Formula & Symmetry & Case & Method & Remark & Result \\
\hline
ScMgPt$_{2}$ & Cmmm, #65 & - & ML-r2SCAN & - & plasma frequency 6.40 eV \\
film of monoclinic TiS$_{3}$ (001) on hexagonal CuScO$_{2}$ (11$\bar{2}$2) & - & - & ML-r²SCAN+rVV10 & this method failed a lab check & W$_{sep}$ 0.65 J/m2 \\
BaS$_{3}$ & P$\bar{4}$2$_{1}$m, #113 & nitrogen replacing sulfur (NS) & ML-HSE06 & further charges may be stable & E(0/-1) - E$_{VBM}$ 1.73 eV \\
V$_{25}$O$_{32}$ & C2, #5 & neutral vacancy on the oxygen sublattice (v$_{\mathrm{O}}$), O-rich & ML-r2SCAN & - & E$_{f}$ 5.39 eV \\
In$_{0.6875}$Al$_{0.125}$Ga$_{0.1875}$As/Al$_{0.25}$In$_{0.75}$As interface, coherently strained to (001)-oriented InAs & - & - & ML-HSE06+SOC & this method failed a lab check & band offset CBM(In$_{0.75}$Al$_{0.25}$As) − CBM(In$_{0.6875}$Al$_{0.125}$Ga$_{0.1875}$As) 0.15 eV \\
LaGdCdGeRh & I4$_{1}$md, #109 & - & ML-PBEsol+SOC & - & intrinsic resistivity at 300 K 88 micro-ohm cm \\
Al$_{0.375}$Ga$_{0.625}$As$_{0.4375}$P$_{0.5625}$/InP$_{0.4375}$As$_{0.5625}$ interface, coherently strained to (001)-oriented GaAs & - & - & ML-HSE06+SOC & this method failed a lab check & band offset CBM(InAs$_{0.5625}$P$_{0.4375}$) − CBM(Al$_{0.375}$Ga$_{0.625}$As$_{0.4375}$P$_{0.5625}$) -0.57 eV \\
P-3m1 CaO2H2(0001) on R-3m RbSmS2(10-14) & - & - & ML-r²SCAN+rVV10 with HSE06 band edges & 4f levels left out & band offset VBM(CaO$_{2}$H$_{2}$) − VBM(RbSmS$_{2}$) -2.06 eV \\
(11$\bar{2}$3)-oriented MgSeO$_{3}$·6H$_{2}$O surface & R3, #146 & - & ML-r²SCAN+rVV10 & - & ionization energy 6.28 eV \\
Fd-3m LiGa(111) on P63/mmc MoS2(0001) & - & - & ML-r²SCAN+rVV10 with HSE06 band edges & this method failed a lab check & n-type barrier height 0.37 eV \\
SrTi2Ta2O6 & P4/mmm & - & ML-HSE06 & - & estimated E$_{gap}$ 0.00 eV \\
cubic Mo (100) deposited on hexagonal CaIn$_{2}$P$_{2}$ (10$\bar{1}$0), lattice match 2 & - & - & ML-r²SCAN+rVV10 with HSE06 band edges & this method failed a lab check & n-type barrier height 1.26 eV \\
SrPuO3 & Pnma & (100) surface & ML-r²SCAN+U & - & specific surface energy 1.05 J/m2 \\
Zn$_{8}$TeSe$_{7}$ & F$\bar{4}$3m, #216 & lithium replacing zinc (LiZn) & ML-r²SCAN with HSE06 band edges & further charges may be stable & E(0/-1) - E$_{VBM}$ 0.12 eV \\
MgSnAsP & I2$_{1}$2$_{1}$2$_{1}$, #24 & aluminum replacing magnesium (AlMg), in the growth limit that most favours this defect & ML-r²SCAN+rVV10 with HSE06 band edges & further charges may be stable & formation energy for E$_{F}$ in the middle of the band gap 0.29 eV \\
YRh/ZnSe (001) metal-semiconductor junction & - & - & ML-r2SCAN & - & interface energy E$_{int}$ -0.68 J/m2 \\
Ca$_{2}$Sr$_{3}$Ga$_{4}$Al & P$\bar{4}$m2, #115 & - & ML-r2SCAN & - & formation energy from the elements -0.39 eV per atom \\
Sb & R$\bar{3}$m, #166 & Ru in dilute solid solution & ML-r²SCAN+rVV10 & - & solution energy relative to the elemental solute 1.32 eV \\
CaMgSi & Pnma, #62 & - & ML-r2SCAN & - & plasma frequency 0.49 eV \\
(1 0 3)-oriented RuCu$_{2}$In$_{7}$ surface & P4/mnc, #128 & - & ML-r2SCAN & - & E$_{vac}$ − E$_{F}$ 4.14 eV \\
a-HfNbON (21.5 at.% Hf, 13.7 at.% Nb, 39.5 at.% O and 25.3 at.% N) & - & - & ML-r²SCAN+rVV10 & a learned potential made the glass & Young's modulus of elasticity 151 GPa \\
(1 0 $\bar{1}$)-oriented Cu$_{5}$O$_{6}$ surface & C2/m, #12 & - & an ML model of the study of adsorption in HSE06 (starting from r²SCAN's structures) & - & E$_{ad}$ of H using HSE06 -1.80 eV \\
Ca2CeZrAs4 & P2/m & (111) surface & ML-r2SCAN & - & specific surface energy 0.68 J/m2 \\
Ag$_{2}$HgO$_{2}$ & C2/c, #15 & - & ML-r2SCAN & - & shear modulus of elasticity 11.8 GPa \\
Cu$_{2}$AlBSe$_{4}$ & I$\bar{4}$, #82 & cobalt replacing copper (CoCu) & ML-r²SCAN with HSE06 band edges & further charges may be stable & E(0/-1) - E$_{VBM}$ 2.35 eV \\
BiHfSbO6 & P-31c & - & ML-HSE06 with spin-orbit coupling where it matters, over all directions & - & electron effective mass 0.50 m_0 \\
C$_{16}$H$_{18}$ClNO & P$\bar{1}$, #2 & - & ML-r2SCAN & without LO-TO splitting & highest-frequency Γ mode without LO–TO splitting 3146 1/cm \\
GaSb$_{0.8125}$As$_{0.1875}$/InAs interface, coherently strained to (001)-oriented GaAs & - & - & ML-HSE06+SOC & this method failed a lab check & band offset CBM(InAs) − CBM(GaAs$_{0.1875}$Sb$_{0.8125}$) -0.76 eV \\
Cu(001) on ScPO4(100) (zircon structure) & - & - & ML-r²SCAN+rVV10 with HSE06 band edges & - & n-type barrier height 1.96 eV \\
Na$_{2}$Mg$_{2}$P$_{3}$O$_{9}$Br & P$\bar{1}$, #2 & - & ML-r2SCAN & - & estimated E$_{gap}$ 5.67 eV \\
TiAl (101)/BaSO$_{4}$ (001) (baryte type) & - & - & ML-r²SCAN+rVV10 & this method failed a lab check & W$_{sep}$ 0.58 J/m2 \\
CaAs & P$\bar{6}$2m, #189 & nitrogen replacing arsenic (NAs), in the growth limit that most favours this defect & ML-r²SCAN+rVV10 with HSE06 band edges & further charges may be stable & formation energy for E$_{F}$ in the middle of the band gap 2.28 eV \\